These calculated values have been blurred a little, so none is exact.

The approximate HSE data give the highest saddle-point energy for solute jumps for diffusion of the Cl_O-V_O complex in rhombohedral AlLaO3 (R-3c, no. 167, singly positive) (remark: The final single points moved r2SCAN's barrier by +0.20 eV, so it depends on the k-points, or on which electronic state a run finds) as about 3.41 eV.
The approximate HSE number for the highest saddle-point energy for solute jumps of diffusion of the Cd_Ca-V_Ca complex in fluorite-type CaF2 (Fm-3m, no. 225, doubly negative) is about 1.76 eV.
Our approximate r²SCAN estimate of the highest saddle-point energy for solute jumps for diffusion of the F_O-V_O complex in rhombohedral AlLaO3 (R-3c, no. 167, singly positive) (remark: At the highest saddle the closed shell isn't the lowest electronic state) is about 3.25 eV.
Density functional theory with approximate r²SCAN puts the highest saddle-point energy for solute jumps for diffusion of the Cl_O-V_O complex in α-quartz GeO2 (P3121, no. 152, triply positive) (remark: The guest and the vacancy have formal charges of one sign, so they may repel, and be kept together only by the definition) at 1.60 eV.
For reference, the approximate r²SCAN highest saddle-point energy for solute jumps for diffusion of the Zn_Cd-V_Cd complex in zincblende CdTe (F-43m, no. 216, doubly negative) is 1.5 eV.
The approximate r²SCAN prediction for the highest saddle-point energy for solute jumps of vacancy-mediated vanadium diffusion on the Mo sublattice in bcc Mo (Im-3m, no. 229) is 1.45 eV.
Here the highest saddle-point energy for solute jumps for diffusion of the Ti_Ga-V_Ga complex in zincblende GaP (F-43m, no. 216, doubly negative) is given by approximate HSE as about 0.8 eV.
Approximate r²SCAN predicts the highest saddle-point energy for solute jumps for diffusion of the N_O-V_O complex in monoclinic HfO2 (P21/c, no. 14, singly negative) to be about 3.36 eV.
Entry for diffusion of the Zr_Hf-V_Hf complex in polar orthorhombic HfO2 (Pca21, no. 29, net charge -4) (remark: The r2SCAN search in 96 sites also met a path whose top is at only about 2.3 eV): approximate HSE highest saddle-point energy for solute jumps = about 2.64 eV.
For C migration by the vacancy mechanism in Y2O3 (Ia-3, bixbyite, on O's site, paired with a vacancy of O, charge 0), we find the approximate r²SCAN highest saddle-point energy for solute jumps to be about 2.3 eV.
Modelling diffusion of the C_O-V_O complex in anatase TiO2 (I41/amd, no. 141, net charge 0) with approximate HSE, one finds that the highest saddle-point energy for solute jumps is about 1.3 eV.
Method: approximate r²SCAN; property: highest saddle-point energy for solute jumps; structure: Cr migration by the vacancy mechanism in Ir (Fm-3m, fcc, on Ir's site, paired with a vacancy of Ir); value: 1.72 eV.
In the approximate HSE description of diffusion of the S_Se-V_Se complex in bulk 2H-WSe2 (P63/mmc, no. 194, net charge 0), the highest saddle-point energy for solute jumps is about 3.57 eV.
We consider diffusion of the Al_Sc-V_Sc complex in bixbyite Sc2O3 (Ia-3, no. 206, triply negative), for which the approximate r²SCAN highest saddle-point energy for solute jumps is about 2.31 eV.
Question: For diffusion of the Ga_C-V_C complex in diamond-cubic C (Fd-3m, no. 227, doubly negative, unpaired electrons: 1) (remark: r2SCAN's barrier changed by -0.39 eV from the smaller supercell to the larger, so it may not be converged in the cell's size), what is the highest saddle-point energy for solute jumps in approximate HSE? Answer: 8.4 eV.
Going by approximate r²SCAN, the highest saddle-point energy for solute jumps for diffusion of the Re_Rh-V_Rh complex in fcc Rh (Fm-3m, no. 225) should be about 3.4 eV.
Here the highest saddle-point energy for solute jumps for diffusion of the As_Si-V_Si complex in C54 TiSi2 (Fddd, no. 70) is given by approximate r²SCAN as 0.62 eV.
